Output of a DFT surrogate for real and hypothetical materials.

ML-r2SCAN run on ScMg2Rh3 (space group P2/m) finished: bulk modulus = 132 GPa
ML-r2SCAN run on Co10Be11Al5 (space group P4mm) finished: bulk modulus = 177 GPa
ML-r2SCAN run on BaLaAu10 (space group Pmmm) finished: bulk modulus = 103 GPa
ML-r2SCAN run on Nb2VIrSe6 (space group P4mm) finished: bulk modulus = 63 GPa
ML-r2SCAN run on Zr5ScBe2Nb5B5 (space group P4mm, No. 99) finished: bulk modulus = 155 GPa
ML-r²SCAN+rVV10 run on SrNbCr (space group F-43m, No. 216) finished: bulk modulus = 45 GPa
ML-r2SCAN run on BaMgSc2Al2Si2O12 (space group C2, No. 5) finished: bulk modulus = 105 GPa
ML-r2SCAN run on Rb3Pu(O2)4 (space group I-42m, No. 121) finished: bulk modulus = 33 GPa